Task: estimate the ML-r2SCAN meta-GGA result for Al$_{3}$Si$_{2}$Te$_{12}$Ir$_{5}$ in P2$_{1}$, No. 4.
Answer: mean lattice thermal conductivity with one isotope of each element at 300 K by the Boltzmann equation in r2SCAN 8.0 W/(m K)

Task: estimate the ML-r2SCAN+U result for Ta$_{3}$Ti$_{4}$Mn$_{3}$Fe$_{2}$O$_{23}$ in P2$_{1}$/m, No. 11 (temp. 300 K).
Answer: isotopically pure lattice thermal conductivity 3.9 W/(m K)

Q: What does ML-r2SCAN meta-GGA give for FeSc$_{2}$O$_{4}$ in Fd$\bar{3}$m, No. 227 (temp. 300 K)?
A: The isotopically pure lattice thermal conductivity is 13.8 W/(m K).

Q: What does ML-r2SCAN+rVV10 give for LaIn4Sb5 in I-4 (temperature: 300)?
A: The mean lattice thermal conductivity with one isotope of each element at 300 K by the Boltzmann equation in r2SCAN is 1.98 W/(m K).

Q: What does ML-r2SCAN meta-GGA give for Au$_{2}$AlGaO$_{4}$ in P$\bar{3}$m1, No. 164?
A: The mean lattice thermal conductivity with one isotope of each element at 300 K by the Boltzmann equation in r2SCAN is 26.6 W/(m K).

Q: What does ML-r2SCAN meta-GGA give for In3GaAu4Se2S6 in C2?
A: The mean lattice thermal conductivity with one isotope of each element at 300 K by the Boltzmann equation in r2SCAN is 1.67 W/(m K).

Task: estimate the ML-r2SCAN meta-GGA result for Sr$_{2}$CuF$_{6}$ in I4/mmm, No. 139 (temp. 300 K).
Answer: isotopically pure lattice thermal conductivity 1.86 W/(m K)

Task: estimate the ML-r2SCAN meta-GGA result for Ca$_{2}$YSbO$_{6}$ in F$\bar{4}$3m, No. 216 (temp. 300 K).
Answer: isotopically pure lattice thermal conductivity 4.6 W/(m K)

Q: What does ML-r2SCAN+U give for MnZnFe2W3O12 in Amm2 (at 300 K)?
A: The isotopically pure lattice thermal conductivity is 4.9 W/(m K).

Q: What does ML-r2SCAN meta-GGA give for Ca$_{3}$Y$_{3}$N$_{5}$ in P$\bar{1}$, No. 2 (temp. 300 K)?
A: The isotopically pure lattice thermal conductivity is 4.8 W/(m K).

Q: What does ML-r2SCAN+rVV10 give for Sr$_{3}$Cu$_{6}$S$_{5}$ in P$\bar{1}$, No. 2 (temperature: 300)?
A: The mean lattice thermal conductivity with one isotope of each element at 300 K by the Boltzmann equation in r2SCAN is 1.01 W/(m K).

Task: estimate the ML-r2SCAN meta-GGA result for Ba$_{2}$SiO$_{2}$S$_{2}$ in P2$_{1}$/m, No. 11 (temp. 300 K).
Answer: isotopically pure lattice thermal conductivity 2.04 W/(m K)

Task: estimate the ML-r2SCAN meta-GGA result for NiSn$_{2}$O$_{6}$ in P4$_{2}$/mnm, No. 136 (temperature: 300).
Answer: mean lattice thermal conductivity with one isotope of each element at 300 K by the Boltzmann equation in r2SCAN 23.5 W/(m K)

Q: What does ML-r2SCAN+rVV10 give for SbOS in C2, No. 5 (temp. 300 K)?
A: The isotopically pure lattice thermal conductivity is 2.12 W/(m K).

Task: estimate the ML-r2SCAN meta-GGA result for ZnSiP$_{2}$ (zinc silicon phosphide) in I$\bar{4}$2d, No. 122 (temp. 300 K).
Answer: isotopically pure lattice thermal conductivity 30.1 W/(m K)

Q: What does ML-r2SCAN meta-GGA give for CdGa$_{2}$S$_{4}$ (cadmium thiogallate) in I$\bar{4}$, No. 82?
A: The mean lattice thermal conductivity with one isotope of each element at 300 K by the Boltzmann equation in r2SCAN is 7.5 W/(m K).

Task: estimate the ML-r2SCAN meta-GGA result for BiPaSe4 in P2/m (at 300 K).
Answer: isotopically pure lattice thermal conductivity 3.02 W/(m K)

Q: What does ML-r2SCAN meta-GGA give for GeTiO4 in P-62c (at 300 K)?
A: The isotopically pure lattice thermal conductivity is 4.0 W/(m K).

Task: estimate the ML-r2SCAN meta-GGA result for CdGa$_{2}$Se$_{3}$ in C2/m, No. 12 (temperature: 300).
Answer: mean lattice thermal conductivity with one isotope of each element at 300 K by the Boltzmann equation in r2SCAN 3.7 W/(m K)

Q: What does ML-r2SCAN meta-GGA give for Na$_{2}$CeTe$_{3}$ in C2/m, No. 12?
A: The mean lattice thermal conductivity with one isotope of each element at 300 K by the Boltzmann equation in r2SCAN is 1.17 W/(m K).

Q: What does ML-r2SCAN meta-GGA give for SrCdMgSi2O7 in P21 (at 300 K)?
A: The isotopically pure lattice thermal conductivity is 1.99 W/(m K).

Q: What does ML-r2SCAN meta-GGA give for MoO$_{3}$ (molybdenum trioxide) in Cmcm, No. 63?
A: The mean lattice thermal conductivity with one isotope of each element at 300 K by the Boltzmann equation in r2SCAN is 8.9 W/(m K).

Q: What does ML-r2SCAN+rVV10 give for Cs6Au3I2Br in C2/m (at 300 K)?
A: The isotopically pure lattice thermal conductivity is 0.41 W/(m K).

Q: What does ML-r2SCAN+rVV10 give for SrCd2As2 in P-3m1 (at 300 K)?
A: The isotopically pure lattice thermal conductivity is 3.4 W/(m K).

Q: What does ML-r2SCAN meta-GGA give for RbSrAsS4 in P21/m?
A: The mean lattice thermal conductivity with one isotope of each element at 300 K by the Boltzmann equation in r2SCAN is 0.54 W/(m K).

Task: estimate the ML-r2SCAN meta-GGA result for YF3 in P-3c1 (at 300 K).
Answer: isotopically pure lattice thermal conductivity 2.17 W/(m K)

Q: What does ML-r2SCAN meta-GGA give for SrScOP in Fd$\bar{3}$m, No. 227?
A: The mean lattice thermal conductivity with one isotope of each element at 300 K by the Boltzmann equation in r2SCAN is 7.3 W/(m K).

Task: estimate the ML-r2SCAN meta-GGA result for TlVSn$_{2}$O$_{7}$ in Fd$\bar{3}$m, No. 227.
Answer: mean lattice thermal conductivity with one isotope of each element at 300 K by the Boltzmann equation in r2SCAN 2.00 W/(m K)

Q: What does ML-r2SCAN+rVV10 give for MgMnGa$_{4}$Se$_{8}$ in C2, No. 5 (temp. 300 K)?
A: The isotopically pure lattice thermal conductivity is 6.1 W/(m K).

Task: estimate the ML-r2SCAN+rVV10 result for ZnSe$_{2}$ (zinc diselenide) in Pna2$_{1}$, No. 33 (temperature: 300).
Answer: mean lattice thermal conductivity with one isotope of each element at 300 K by the Boltzmann equation in r2SCAN 3.5 W/(m K)

Task: estimate the ML-r2SCAN meta-GGA result for BaScCd2GaN4 in Cm.
Answer: mean lattice thermal conductivity with one isotope of each element at 300 K by the Boltzmann equation in r2SCAN 5.1 W/(m K)

Task: estimate the ML-r2SCAN+rVV10 result for C$_{12}$H$_{12}$O$_{4}$ in C2/m, No. 12 (temperature: 300).
Answer: mean lattice thermal conductivity with one isotope of each element at 300 K by the Boltzmann equation in r2SCAN 2.64 W/(m K)